Estimated by a model fitted to DFT

When the (Lu_Hf + N_O) complex in monoclinic hafnium(IV) oxide (P2_1/c) is calculated with estimated HSE06, the binding energy (positive if they attract) (Fermi level at the host's own trapped hole's level) is 1 eV.